# Approximate values from a learned model for materials that may not exist (not calculations)

ML-r2SCAN+rVV10 predicts that MoP(101̄0) [P6̄m2] grown on TaNi₂(001) [I4/mmm], coincidence cell 3 (remark: this method failed a lab check) has a work of separation of 4.2 J/m².
ML-r2SCAN+rVV10 predicts that Fm-3m ErSb(100) on P63/mmc Re(0001) (remark: this method failed a lab check) has a work of separation of 2.5 J/m².
ML-r2SCAN+rVV10 predicts that Na(100) [Im3̄m] grown on Co₂FeB(100) [Fm3̄m], coincidence cell 2 (remark: this method failed a lab check) has a work of separation of 1.3 J/m².
ML-r2SCAN+rVV10 gives CuGaS₂(110) [I4̄2d] grown on BaO₂(001) [I4/mmm] (remark: this method failed a lab check) a work of separation of 0.5 J/m².